Estimated by a model fitted to DFT

Crystal, Method, Remark, Work of separation [J/m²]
Co₂Al₉(101) [P2₁/c] on ZrB₂(0001) [P6/mmm], estimated r²SCAN+rVV10, -, 4.2
NiAs(101̄0) [P6₃/mmc] on Nb₂C(100) [Pnma], estimated r²SCAN+rVV10, -, 3.6
Ta₆S(100) [C2/c] on CsAu(110) [Pm3̄m], estimated r²SCAN+rVV10, this method failed a lab check: work of separation, 1.3
ZnSb(100) [Pbca] on MgTe(112̄0) [P6₃mc], estimated r²SCAN+rVV10, -, 0.4
ThP(100) [Fm3̄m] on ZrW₂(100) [Fd3̄m], estimated r²SCAN+rVV10, -, 2.9
Ba₂In₂O₅(100) [Ima2] on ZnIn₂Te₄(100) [I4̄], estimated r²SCAN+rVV10, -, 1.3
P4/mmm CoPt(100) on P63/mmc NiSb(0001), estimated r²SCAN+rVV10, -, 3.8
ErMg(100) [Pm3̄m] on Si₃N₄(101̄0) [P6₃/m], estimated r²SCAN+rVV10, this method failed a lab check: work of separation, 3.5
WC(112̄0) [P6̄m2] on NbRu(101) [P4/mmm], estimated r²SCAN+rVV10, -, 5
IrO₂(101) [P4₂/mnm] on Rh(111) [Fm3̄m], estimated r²SCAN+rVV10, -, 3.2
Ni(001) on β-gallia-type Ga₂O₃(100), estimated r²SCAN+rVV10, this method failed a lab check: a work of adhesion's change between two substrates, 1.2
Pna21 ZnGeN2(010) on P42/nmc ZrO2(100), estimated r²SCAN+rVV10, -, 1.5
LiZn(100) [Fd3̄m] on BaNiO₃(112̄0) [P6₃/mmc], estimated r²SCAN+rVV10, this method failed a lab check: work of separation, 2.1
Pm-3n Mo3Si(100) on P63/m Ti3Se4(11-20), estimated r²SCAN+rVV10, -, 1.9
ZrGe₂(021) [Cmcm] on InP(110) [F4̄3m], estimated r²SCAN+rVV10, this method failed a lab check: work of separation, 1.1
CdBr₂(0001) [P6₃mc] on Al₄CO₄(110) [Cmc2₁], estimated r²SCAN+rVV10, -, 0.2
PdTe(101̄0) [P6₃/mmc] on V₂GaC(101̄0) [P6₃/mmc], estimated r²SCAN+rVV10, -, 1.3
Nb₃Ge(110) [Pm3̄n] on Pt₂B(0001) [P6₃/mmc], estimated r²SCAN+rVV10, -, 4.5
Rb₂O(111) [Fm3̄m] on KSmS₂(0001) [R3̄m], estimated r²SCAN+rVV10, -, 0.6
Pnma GeS(001) on P-4m2 HgCdTe2(100) [zincblende (110)], estimated r²SCAN+rVV10, -, 0.3
Mg₂Ge(110) [Fm3̄m] on CsS(011) [Immm], estimated r²SCAN+rVV10, -, 0.4
TbMg(111) [Pm3̄m] on VIr₃(110) [Pm3̄m], estimated r²SCAN+rVV10, -, 4.2
P4/mbm V3B2(100) on Fd-3m ScNi2(111), estimated r²SCAN+rVV10, -, 4.9
CdS(101̄0) [P6₃mc] on Cs₂Se₃(110) [Cmc2₁], estimated r²SCAN+rVV10, -, 0.5
Pm-3m TbZn(110) on Fm-3m PtSn2(111), estimated r²SCAN+rVV10, -, 1.8
Cr(111) [Im3̄m] on RbPrSe₂(0001) [R3̄m], estimated r²SCAN+rVV10, this method failed a lab check: work of separation, 0.4
PtTe₂(0001) [P3̄m1] on Mg(101̄0) [P6₃/mmc], estimated r²SCAN+rVV10, -, 0.9
BaAg₅(0001) [P6/mmm] on Ti₆O(0001) [P3̄1c], estimated r²SCAN+rVV10, -, 3.1
NbP(001) [I4₁md] on BaZnOS(010) [Cmcm], estimated r²SCAN+rVV10, this method failed a lab check: work of separation, 1.4
Rh(110) [Fm3̄m] on Ba₃P₂O₈(0001) [R3̄m], estimated r²SCAN+rVV10, this method failed a lab check: work of separation, 0.8
Cmce Bi2TeO6(010) on P4/nmm Bi2OS2(001), estimated r²SCAN+rVV10, -, 0.8
CdS(110) [F4̄3m] on LaScO₃(100) [Pnma], estimated r²SCAN+rVV10, -, 1.1